Neural-network predictions (not first-principles results).

[ML-HSE06] BaCuMgInSe4 [I-4], neutral Vac_Se, Se-rich regime: ΔEf = 2.59 eV
[ML-r2SCAN] CAl2 [I4/mcm], neutral C vacancy, C-rich: ΔEf = 1.99 eV
[ML-r2SCAN] La2Pd5Al3 [Ibam], neutral Vac_Al, Al-rich regime: ΔEf = 2.00 eV
[ML-r2SCAN] TcH5C5N2O4 [R-3m], neutral Vac_N, N-rich regime: ΔEf = 2.28 eV
[ML-r2SCAN+rVV10] LiPSe2 [C2/c], neutral Vac_Se, Se-rich regime: ΔEf = 1.03 eV
[ML-r2SCAN+rVV10] Rb2MoO4 [C2], neutral O vacancy, O-rich: ΔEf = 4.93 eV
[ML-r2SCAN+rVV10] C12H14ClNO2S [P-1], neutral Vac_Cl, Cl-rich regime: ΔEf = 2.29 eV
[ML-r2SCAN] CaAg6W4O16 [P4mm], neutral Vac_O, O-rich regime: ΔEf = 3.21 eV
[ML-r2SCAN] Nd2GeC [R-3m], neutral Ge vacancy, Ge-rich: ΔEf = 1.15 eV
[ML-r2SCAN] Ca15SeS14 [Immm], neutral Vac_S, S-rich regime: ΔEf = 5.35 eV
[ML-r2SCAN] Mg6Pt6SeO22 [Fd-3m], neutral Vac_O, O-rich regime: ΔEf = 0.20 eV
[ML-r2SCAN] Li4ScZr2N5 [P21/c], neutral N vacancy, N-rich: ΔEf = 4.06 eV